{"compound": "cubic GaRh12La4", "space_group": "Im-3m, #229", "method": "ML-DFT (r2SCAN)", "imaginary part of the dielectric constant due to interband transitions at 1.5 eV": 25.7}
{"compound": "Y28Cu15Te15S14", "space_group": "C2/m", "method": "ML-DFT (r2SCAN)", "luminous transmittance T_lum for a 10 nm thin film [%]": 52.6}
{"compound": "rhombohedral In4PtPd3", "space_group": "R-3m, #166", "method": "ML-DFT (r2SCAN)", "second-order elastic constant C11 [GPa]": 199}
{"compound": "NbBPb2O7", "space_group": "P-1", "method": "ML-r2SCAN + SOC", "CB spin splitting [meV]": 0.0}
{"compound": "orthorhombic Cr2Ti8USi3", "space_group": "P222_1, #17", "method": "ML-DFT (r2SCAN)", "intensity reflection coefficient at 633 nm [%]": 56.3}
{"compound": "orthorhombic Li3SbGe6", "space_group": "Fmm2, #42", "method": "ML-hybrid DFT (HSE06)", "net spin moment [μB/atom]": 0.000}
{"compound": "tetragonal Ru2Rb4OBr10", "space_group": "I4/mmm, #139", "method": "ML-r2SCAN+rVV10 shifted to the HSE06 gap", "nc(589 nm)": 2.59}
{"compound": "monoclinic Ir4Ni16Zn9Mg3Y8", "space_group": "C2, #5", "method": "ML-DFT (r2SCAN)", "ρλ product along the best axis [×10⁻¹⁶ Ω m²]": 17.1}
{"compound": "tetragonal Zn2Rh9Cr", "space_group": "P4/mmm, #123", "method": "ML-DFT (r2SCAN)", "smallest principal Drude plasma energy ħω_p [eV]": 3.70}
{"compound": "tetragonal Co4VMg5", "space_group": "P4/mmm, #123", "method": "ML-DFT (r2SCAN)", "current spin polarization [%]": 31}
{"compound": "amorphous Sc2O3-Ta2O5-HfO2 (38.1 mol% Ta2O5 and 23 mol% HfO2, balance Sc2O3)", "method": "ML-r2SCAN+rVV10", "remark": "a learned potential made the glass", "mean cation coordination number": 6.03}
{"compound": "orthorhombic CoRbO2", "space_group": "Cmce, #64", "method": "ML-r2SCAN+U", "max. atomic-sphere spin moment ms [Bohr magnetons]": 2.70}
{"compound": "monoclinic PbCu2O4", "space_group": "P2_1/c, #14", "method": "ML-DFT (r2SCAN)", "maximum local moment m_max [Bohr magnetons]": 0.58}
{"compound": "monoclinic C16H10I2O2", "space_group": "C2/c, #15", "method": "ML-r2SCAN+rVV10 shifted to the HSE06 gap", "estimated absorption onset energy minus bandgap [eV]": 0.093}
{"compound": "Fe3NbGa2C2", "space_group": "P3m1", "method": "ML-DFT (r2SCAN)", "ρ [g/cc]": 7.34}
{"compound": "trigonal Al4Ag7Mg", "space_group": "P-3m1, #164", "method": "ML-DFT (r2SCAN)", "A^U": 6.8}